Surrogate-model predictions

monoclinic ZnV2O6 (001)/tetragonal HfSiO4 (110) interface / ML-predicted r²SCAN+rVV10 / ideal work of separation: 1.67 J m-2
orthorhombic Sr2Si (001)/orthorhombic K2PtS2 (001) interface / ML-predicted r²SCAN+rVV10 / ideal work of separation: 0.56 J m-2
orthorhombic KCuO2 (010)/tetragonal BaO2 (001) interface / ML-predicted r²SCAN+rVV10 / ideal work of separation: 0.24 J m-2
cubic HgPo (100)/hexagonal Cr2AlC (10-10) interface / ML-predicted r²SCAN+rVV10 / ideal work of separation: 1.42 J m-2
orthorhombic FeAl3Si2 (100)/orthorhombic PtGe (001) interface / ML-predicted r²SCAN+rVV10 / ideal work of separation: 2.25 J m-2
orthorhombic BaH2 (001)/tetragonal Bi2O2Se (112) interface / ML-predicted r²SCAN+rVV10 / ideal work of separation: 0.92 J m-2
I4/m Nb5Te4(100) on Pm-3m Sr3SnO(100) / ML-predicted r²SCAN+rVV10 / ideal work of separation: 0.68 J m-2
tetragonal CuAu (110)/trigonal IrGe4 (0001) interface / ML-predicted r²SCAN+rVV10 / ideal work of separation: 2.32 J m-2
cubic InP (110)/tetragonal AgLaOS (102) interface / ML-predicted r²SCAN+rVV10 / ideal work of separation: 0.77 J m-2
CoAl (110) on tetragonal zirconia-type ZrO2 (101) / ML-predicted r²SCAN+rVV10 (remark: this method failed a lab check: a work of adhesion's change between two substrates) / ideal work of separation: 1.3 J m-2
hexagonal C (0001)/cubic Be2C (111) interface / ML-predicted r²SCAN+rVV10 (remark: this method failed a lab check: work of separation) / ideal work of separation: 0.39 J m-2
Co (0001) on N-ended Ta2N (0001) / ML-predicted r²SCAN+rVV10 (remark: this method has passed no lab check, and failed one on pairs that react) / ideal work of separation: 2.94 J m-2
Pm-3m BaMoO3(100) on R-3m RbLaSe2(10-14) / ML-predicted r²SCAN+rVV10 (remark: this method failed a lab check: work of separation) / ideal work of separation: 1.02 J m-2
cubic RuAl (110)/tetragonal MgF2 (110) interface / ML-predicted r²SCAN+rVV10 (remark: this method failed a lab check: work of separation) / ideal work of separation: 0.66 J m-2
Pt3Sn (111) on V-ended SrVO3 (001) / ML-predicted r²SCAN+rVV10 (remark: this method has passed no lab check, and failed one on pairs that react) / ideal work of separation: 1.2 J m-2
tetragonal AgYTe2 (100)/tetragonal AlInAs2 (112) [zincblende (110)] interface / ML-predicted r²SCAN+rVV10 / ideal work of separation: 0.41 J m-2
Pb(001) on HfN(110) (rock salt structure) / ML-predicted r²SCAN+rVV10 (remark: this method has passed no lab check, and failed one on pairs that react) / ideal work of separation: 1.92 J m-2
P-4m2 Ga2AsP(100) [zincblende (110)] on P63mc GaN(11-20) / ML-predicted r²SCAN+rVV10 / ideal work of separation: 1.47 J m-2
tetragonal Ti5Te4 (100)/monoclinic CoGe (100) interface / ML-predicted r²SCAN+rVV10 / ideal work of separation: 1.23 J m-2
tetragonal Nb3Si2 (110)/rhombohedral GaF3 (01-12) interface / ML-predicted r²SCAN+rVV10 (remark: this method failed a lab check: work of separation) / ideal work of separation: 1.91 J m-2
I4/mcm CuAl2(110) on F-43m TaRuSb(110) / ML-predicted r²SCAN+rVV10 (remark: this method failed a lab check: work of separation) / ideal work of separation: 2.79 J m-2
tetragonal Sn (101)/cubic Nb3Au (110) interface / ML-predicted r²SCAN+rVV10 / ideal work of separation: 3.35 J m-2
Fm-3m ThP(100) on Pnma PtSi(011) / ML-predicted r²SCAN+rVV10 / ideal work of separation: 1.83 J m-2
trigonal CaMg2N2 (0001)/cubic SrS (100) interface / ML-predicted r²SCAN+rVV10 / ideal work of separation: 0.56 J m-2
Fddd Sc2Te3(001) on C2/m Y2Si2O7(010) / ML-predicted r²SCAN+rVV10 / ideal work of separation: 0.88 J m-2
rhombohedral Mo3Te4 (10-11)/tetragonal Mo5Si3 (110) interface / ML-predicted r²SCAN+rVV10 / ideal work of separation: 2.08 J m-2
monoclinic Co2Al9 (101)/tetragonal MgGeAs2 (100) interface / ML-predicted r²SCAN+rVV10 (remark: this method failed a lab check: work of separation) / ideal work of separation: 2.08 J m-2
monoclinic CoGe (110)/monoclinic GdNbO4 (110) interface / ML-predicted r²SCAN+rVV10 (remark: this method failed a lab check: work of separation) / ideal work of separation: 1.06 J m-2
cubic Ni (100)/cubic Fe4N (100) interface / ML-predicted r²SCAN+rVV10 / ideal work of separation: 5 J m-2
cubic YPt2 (100)/hexagonal Ru7B3 (0001) interface / ML-predicted r²SCAN+rVV10 / ideal work of separation: 3.72 J m-2
cubic Nb (100)/trigonal Ta2C (01-11) interface / ML-predicted r²SCAN+rVV10 / ideal work of separation: 4.09 J m-2
cubic PbS (100)/tetragonal MgGeP2 (001) interface / ML-predicted r²SCAN+rVV10 / ideal work of separation: 0.76 J m-2